These calculated values have been blurred a little, so none is exact

## sapphire (Al2O3), Ti_Al-C_O
approximate HSE06 hybrid DFT results
remark: C_O–Ti_Al(-3) has rearranged away from the named sites
trap depth Ec − Et (3−/2−): 0.46 eV

## Si (Fd-3m), Co migration by the interstitial mechanism, diamond-cubic, charge +1, unpaired electrons: 2
approximate HSE06 hybrid DFT results
energy barrier for three-dimensional migration: 0.39 eV

## ferroelectric orthorhombic HfO2, V_O
approximate HSE06 hybrid DFT results
acceptor ionization energy (−/0): 5.5 eV

## hafnium zirconium oxide HfZrO4 (Pc), Ta_Hf-Sr_Hf, ordered alloy structure
approximate HSE06 hybrid DFT results
remark: some electrons of Sr_Hf–Ta_Hf(-5) may be the host's own; Sr_Hf–Ta_Hf(-5) may not be converged; some electrons of Ta_Hf(-3) may be the host's own
binding energy Eb for Sr_Hf²⁻ + Ta_Hf³⁻ → (Sr_Hf-Ta_Hf)⁵⁻ (isolated defects minus complex): -0.32 eV

## hexagonal GaN, V_Ga-Cd_Ga
approximate HSE06 hybrid DFT results
remark: Cd_Ga–v_Ga(0) can rearrange into a lower defect; the host may rearrange around Cd_Ga–v_Ga(0); Cd_Ga–v_Ga can rearrange into a lower defect
trap level Et − Ev (2−/0): 1.89 eV

## wurtzite AlN (P63mc), Zr_Al
approximate HSE06 hybrid DFT results
trap level Et − Ev (0/+): 4.39 eV

## beta-Ga2O3 (C2/m), Cl on O's site next to Mg on Ga's site
approximate HSE06 hybrid DFT results
binding energy Eb for Cl_O⁺ + Mg_Ga⁻ → (Cl_O-Mg_Ga)⁰ (isolated defects minus complex): 0.4 eV

## monoclinic ZrO2, Ta_Zr-C_O
approximate HSE06 hybrid DFT results
remark: the host may rearrange around C_O–Ta_Zr(+7); C_O–Ta_Zr(+7) may not be converged; C_O(+6) may not be converged
binding energy Eb for C_O⁶⁺ + Ta_Zr⁺ → (C_O-Ta_Zr)⁷⁺ (isolated defects minus complex): -0.84 eV

## 4H-SiC, Mg_Si-C_Si
approximate HSE06 hybrid DFT results
trap level Et − Ev (0/+): 0.05 eV